ML-r²SCAN gives rhombohedral Sc20Si6GeSe10S3 in R-3m an absorptive part of the interband relative permittivity at 3 eV of 8.
ML-r²SCAN predicts that CuNbS2 in P63/mmc has an absorptive part of the interband relative permittivity at 3 eV of 9.
ML-r²SCAN predicts that tetragonal Nb4GaSb2 in I4/mcm has an absorptive part of the interband relative permittivity at 3 eV of 17.
ML-r²SCAN predicts that tetragonal MgIr4Co5 in P4/mmm has an absorptive part of the interband relative permittivity at 3 eV of 17.
ML-r²SCAN gives tetragonal YSc2AuC in P4/mmm an absorptive part of the interband relative permittivity at 3 eV of 10.
ML-r²SCAN predicts that monoclinic V5Ru6Sb in C2/m has an absorptive part of the interband relative permittivity at 3 eV of 32.
ML-r²SCAN gives rhombohedral Zn2Ni4SnRu5F6 in R-3m an absorptive part of the interband relative permittivity at 3 eV of 11.
ML-r²SCAN predicts that Hf2AlSn2 in C2/m has an absorptive part of the interband relative permittivity at 3 eV of 19.
ML-r²SCAN predicts that cubic Ba2CeGa4Ru4 in I-43m has an absorptive part of the interband relative permittivity at 3 eV of 13.
ML-r²SCAN gives trigonal La2ZnAg3Ge3 in P-3m1 an absorptive part of the interband relative permittivity at 3 eV of 13.
ML-r²SCAN predicts that Ga3IrCu in Pmmn has an absorptive part of the interband relative permittivity at 3 eV of 15.
ML-r²SCAN gives Hf4ZrBe5 in P4/mmm an absorptive part of the interband relative permittivity at 3 eV of 15.
ML-r²SCAN predicts that tetragonal Ca2Ir4GeP3 in P-4m2 has an absorptive part of the interband relative permittivity at 3 eV of 10.
ML-r²SCAN gives monoclinic Zr2TiSiGe2 in C2/c an absorptive part of the interband relative permittivity at 3 eV of 15.
ML-r²SCAN gives TiWCr2 in Fm-3m an absorptive part of the interband relative permittivity at 3 eV of 28.
ML-r²SCAN gives TiIr4Ru2Rh in R3 an absorptive part of the interband relative permittivity at 3 eV of 26.
ML-r2SCAN+U gives tetragonal AlCrSnO6 in P4_2nm an absorptive part of the interband relative permittivity at 3 eV of 2.8.
ML-r²SCAN predicts that tetragonal CaWCu2 in P4/mmm has an absorptive part of the interband relative permittivity at 3 eV of 11.
ML-r²SCAN predicts that Ag2MgGaS4 in I-4 has an absorptive part of the interband relative permittivity at 3 eV of 0.71.
ML-r²SCAN gives orthorhombic PdIn6Ti5 in Immm an absorptive part of the interband relative permittivity at 3 eV of 16.
ML-r²SCAN predicts that tetragonal In4Ag in P4/nmm has an absorptive part of the interband relative permittivity at 3 eV of 5.6.
ML-r²SCAN gives tetragonal Y4Al2Pt2Rh3 in P4/mbm an absorptive part of the interband relative permittivity at 3 eV of 13.
ML-r²SCAN predicts that Ta5Mn4Fe in P4/mmm has an absorptive part of the interband relative permittivity at 3 eV of 27.
ML-r²SCAN predicts that monoclinic Sr4Cu2In5 in P2/m has an absorptive part of the interband relative permittivity at 3 eV of 7.2.
ML-r²SCAN gives tetragonal YZr5In4 in P4/mmm an absorptive part of the interband relative permittivity at 3 eV of 14.
ML-r²SCAN gives orthorhombic RhAuNb6 in Fmmm an absorptive part of the interband relative permittivity at 3 eV of 18.
ML-r2SCAN+rVV10 predicts that triclinic AlSnO2 in P1 has an absorptive part of the interband relative permittivity at 3 eV of 2.6.
ML-r²SCAN predicts that ScBi5 in F-43m has an absorptive part of the interband relative permittivity at 3 eV of 16.
ML-r²SCAN gives rhombohedral IrTi3Te6 in R-3 an absorptive part of the interband relative permittivity at 3 eV of 13.
ML-r²SCAN gives hexagonal Sr2RhAu3Sn4 in P-6 an absorptive part of the interband relative permittivity at 3 eV of 10.
ML-r²SCAN predicts that cubic TaNbNi8PtRh in F-43m has an absorptive part of the interband relative permittivity at 3 eV of 20.
ML-r²SCAN gives monoclinic YZrCo3B5W in Cm an absorptive part of the interband relative permittivity at 3 eV of 14.